# Learned estimates of DFT results for possibly hypothetical materials (not simulated directly)

ML-DFT (r2SCAN) predicts that AlTa2Zr in P4mm, no. 99 has an estimated band gap of 0.00 eV.